Ra3Se2S in P-3m1 by ML-r2SCAN+rVV10 and r2SCAN => Fröhlich α (electrons) 2.1
Zn₃CuNb₂ in P6₃/mmc by ML-DFT-r2SCAN (remark: probably metallic, and in good metals electrons carry most of the heat) => κL,min 1.1 W/(m K)
CaNiTa in R-3 by ML-DFT-r2SCAN => mean sound speed 2.4 km s⁻¹
MnCaLi₃N₃ in R3̄ by ML-DFT-r2SCAN => predicted change in band gap per unit volumetric strain 0.2 eV